Provenance: each value below was estimated by a machine-learned model emulating the named method, and none was calculated or measured. Some random noise has been added.

Based on ML-estimated HSE06, the binding energy (cost of moving the two defects far apart, all species neutral) for the Se-on-Si substitution with Nb at a site normally held by Si as its nearest neighbour in SiGe, ordered as zinc blende (the real alloy is random) is estimated at 1.31 eV.
For Se on a host lattice site in the first coordination shell of interstitial O in Si (Fd-3m) (remark: all defects neutral), the pair binding energy at the ML-estimated HSE06 level of theory is 0.50 eV.
This section concerns a complex of the H-on-Ge substitution and one Ag atom in place of a host Ge atom at nearest-neighbour separation in germanium, whose defect-pair binding energy (all species neutral, positive for attraction) in ML-estimated HSE06 is 1.83 eV.
Note that the ML-estimated HSE06 attachment energy (one extra neutral interstitial joining a neutral cluster, positive if bound) for the Cr interstitial attached to the vacancy-dopant cluster InV in Si is 1.9 eV.
Within the ML-estimated HSE06 approximation, the defect binding energy (pair and separate parts all uncharged, positive means bound) for Re substituting for Si and Fe substituting for Si in adjacent positions in the SiGe (F-43m) lattice takes the value 0.38 eV.
